Read every value below as a machine-learned estimate of what the stated method would give, not as a calculation or measurement. Some random noise has been added.

For Au (001) on MgGa<sub>2</sub>O<sub>4</sub> (001) with an amount of Ti equivalent to 0.38 ML between them (remark: not checked against measurements), ML-estimated DFT-r2SCAN gives the relaxed separation work as about 1.8 J/m².
System: an overlayer of Cd (0001) on zinc blende-type SiC (110) with 1.9e14 F atoms per square centimetre at the buried interface (remark: this method failed its lab check); functional: ML-estimated r2SCAN+rVV10; work of adhesion (energy per area to part the interface into relaxed surfaces, leaving the impurity where the energy is lower): 1.4 J/m².
Applied to the Rh (001)/corundum-type Ga<sub>2</sub>O<sub>3</sub> (11-20) interface with an amount of H equivalent to 1/4 ML (remark: this method failed a lab check: a work of adhesion's change between two substrates), ML-estimated r2SCAN+rVV10 gives the interfacial work of separation (both surfaces relaxed, impurity retained by the one that binds it more strongly) as 1.61 J/m².
At the ML-estimated r2SCAN+rVV10 level, the relaxed adhesion energy (work per area to split the interface, minimized over which surface keeps the impurity) for the Pb (111)-on-RuB<sub>2</sub> (110) interface carrying F at a dose of 3.6e14 cm^-2 (remark: this method has passed no lab check, and failed one on pairs that react) is about 0.7 J/m².
For the relaxed work of separation (cost per unit area of detaching the film, with the impurity on the more favourable face) for Cr (110) deposited over N at 3/4 monolayer coverage on CaF<sub>2</sub> (111) (remark: this method failed a lab check: a work of adhesion's change between two substrates), the ML-estimated r2SCAN+rVV10 value is 0.37 J/m².
The ML-estimated r2SCAN+rVV10 value of the relaxed interfacial work of separation for the Cu (111)/CaO (001) interface after the addition of N at a coverage of 1/4 ML (remark: this method failed a lab check: a work of adhesion's change between two substrates) is 0.3 J/m².
Checked the ML-estimated DFT-r2SCAN relaxed separation work (lower of the values for leaving the impurity on the film or on the substrate) for the Pb (001)/TaSi<sub>2</sub> (11-21) interface with 1.3e15 atoms/cm² of Cl (remark: not checked against measurements) and got 0.67 J/m².
Checked the ML-estimated r2SCAN+rVV10 relaxed work of adhesion for Cu (001) bonded to B-terminated TaB<sub>2</sub> (0001) with F impurities at 5.3e14 cm⁻² in between (remark: this method has passed no lab check, and failed one on pairs that react) and got 1.5 J/m².
The ML-estimated r2SCAN+rVV10 data give the work of separation after relaxation for Ce (001) deposited over 9.0e14 atoms/cm² of F on TaSi<sub>2</sub> (10-11) (remark: this method has passed no lab check, and failed one on pairs that react) as 2.5 J/m².
Density functional theory with ML-estimated DFT-r2SCAN puts the relaxed work of separation for the W (110)/Mo-terminated Mo<sub>2</sub>B (001) boundary decorated with an amount of C equivalent to 0.67 ML (remark: not checked against measurements) at 5.29 J/m².
Estimated separation energy per unit area (after relaxation, impurity kept on the side that minimizes the energy) for corundum-type In<sub>2</sub>O<sub>3</sub> (0001) covered first with 7.6 atoms of Cr per square nanometre and then with Rh (111) (remark: not checked against measurements) (ML-estimated DFT-r2SCAN): 3.18 J/m².
ML-estimated r2SCAN+rVV10 relaxed work of adhesion for Ir (111) deposited over a sheet density of 5.8e14 N atoms per cm² on MoB<sub>2</sub> (01-12) (remark: this method has passed no lab check, and failed one on pairs that react): 2.7 J/m².
In the case of the NiAl (110)-on-ReB<sub>2</sub> (11-20) interface carrying C at an areal density of 6.7 nm^-2 (remark: not checked against measurements), the relaxed work of adhesion from ML-estimated DFT-r2SCAN is about 2.9 J/m².
